{"formula": "trigonal Sc₂ZrO₅", "sg": "P31m", "xc": "ML-r2SCAN+rVV10", "net spin moment [Bohr magnetons per atom]": 0.00}
{"formula": "tetragonal BiCrWO₆", "sg": "P4₂nm", "xc": "ML-r2SCAN+U+rVV10", "net spin moment [Bohr magnetons per atom]": 0.00}